Rough figures, taken from calculations and perturbed at random

| Crystal | Symmetry | Case | Functional | Remark | Result |
|---|---|---|---|---|---|
| InGaAs2 | - | interstitial F atom in charge state -1, ordered zinc-blende | approximate r2SCAN | The lowest form's or the saddle's largest moves, in the smaller cell and then in HSE06, add up to over 0.8 Å, so HSE06's value is less sure | migration enthalpy (within the (0 0 1) plane) 0.71 eV |
| CdTe | F-43m | interstitial Sb atoms in charge state +1, zinc-blende | approximate r2SCAN | The search reached its limit of time before it had tried every likely hop, so a lower path is likelier than usual | long-range migration barrier (in all three dimensions) 0.88 eV |
| GeO2 | P3121 | interstitially diffusing Br in charge state -1, α-quartz | approximate r2SCAN | - | hopping barrier for long-range diffusion (along [0 0 1]) 0.17 eV |
| ZnS | F-43m | migration of interstitial Ag, zinc-blende, charge +1 | approximate r2SCAN | - | long-range migration barrier (in all three dimensions) 0.27 eV |
| CaF2 | Fm-3m | Cl(i) [-1], fluorite-type | approximate HSE06 | In r2SCAN a form with the displaced host atom further from the guest, or the host further rearranged, lies up to 0.5 eV below the lowest compact form; The lowest form's or the saddle's largest moves, in the smaller cell and then in HSE06, add up to over 0.8 Å, so HSE06's value is less sure | long-range migration barrier (in all three dimensions) 0.12 eV |
| Ru | - | F in interstitial configuration, hcp | approximate r2SCAN | - | kinetic barrier to long-range diffusion (along [0 0 1]) 0.24 eV |
| ZnSe | F-43m | K migration by the interstitial mechanism, zinc-blende, charge +1 | approximate r2SCAN | - | migration barrier (in all three dimensions) 0.79 eV |
| polar orthorhombic HfO2 | - | Al_int in charge state +3 | approximate r2SCAN | 1 of the search's elastic bands or relaxations gave no result, which could hide a lower path | kinetic barrier to long-range diffusion (along [0 0 1]) 2.3 eV |
| AlN | P63mc | Cl atom at an interstitial site [-1], wurtzite | approximate r2SCAN | r2SCAN's barrier changed by +0.32 eV from the smaller supercell to the larger, so it may not be converged in the cell's size | rate-limiting migration barrier (within the (0 0 1) plane) 0.71 eV |
| Y2O3 | Ia-3 | Mo migration by the interstitial mechanism, bixbyite, charge +2, unpaired electrons: 2 | approximate r2SCAN | If the spin changes on the way, to 4 unpaired electrons, the barrier in r2SCAN could be as low as 2.21 eV; If the spin changes on the way, to 4 unpaired electrons, the barrier in HSE06 could be as low as 2.28 eV | long-range migration barrier (in all three dimensions) 2.41 eV |
| rutile TiO2 | - | substitutional Ga on the Ti sublattice diffusing with a Ti vacancy [-5] | approximate r2SCAN | The guest and the vacancy have formal charges of one sign, so they may repel, and be kept together only by the definition | migration barrier (within the (0 0 1) plane) 1.47 eV |
| zinc-blende GaSb | - | -2 state of substitutional Ge on the Ga sublattice diffusing with a Ga vacancy | approximate HSE06 | - | migration energy (in all three dimensions) 2.16 eV |